At the ML-r²SCAN with HSE06 band edges level, the Sc_Mg defect in ordered MgSiAs0.5P1.5 (space group C2) (under the most favorable growth conditions for the defect) (remark: further charges may be stable) shows a midgap formation energy of 1.29 eV.
According to ML-r²SCAN with HSE06 band edges, the Ga_Ge defect in YGe3N5 (space group Pna2_1) (under the most favorable growth conditions for the defect) (remark: further charges may be stable) has a midgap formation energy of 0.97 eV.
According to an ML model of the study of a defect (r²SCAN, against HSE06's band edges, with one trapped carrier's self-interaction removed), interstitial Ta in Na4Li4Sc2Ta2Nb2O17 (space group P-1) (remark: further charges may be stable) has a defect formation enthalpy at mid-gap E_F under the growth conditions most favourable to the defect of -1.93 eV.
At the ML-r²SCAN+rVV10 with HSE06 band edges level, the Si_Ga defect in ordered GaSb0.75As0.25 (space group I-42m) (under the most favorable growth conditions for the defect) (remark: further charges may be stable) shows a midgap formation energy of 0.75 eV.
At the ML-r²SCAN+rVV10 with HSE06 band edges level, the F_Se defect in ordered AgInSe0.5S1.5 (space group C2) (under the most favorable growth conditions for the defect) (remark: further charges may be stable) shows a midgap formation energy of 1.02 eV.
At the ML-r²SCAN+rVV10 with HSE06 band edges level, the Nd_La defect in KLaTe2 (space group R-3m) (under the most favorable growth conditions for the defect) (remark: further charges may be stable) shows a midgap formation energy of -0.03 eV.
At the ML-r²SCAN with HSE06 band edges level, the N_Se defect in BiIrSe (space group P2_13) (under the most favorable growth conditions for the defect) (remark: further charges may be stable) shows a midgap formation energy of 4.12 eV.
At the ML-r²SCAN+rVV10 with HSE06 band edges level, the H_i defect in NbOF3 (niobium oxytrifluoride) (space group Cmcm) (under the most favorable growth conditions for the defect) (remark: further charges may be stable) shows a midgap formation energy of -1.22 eV.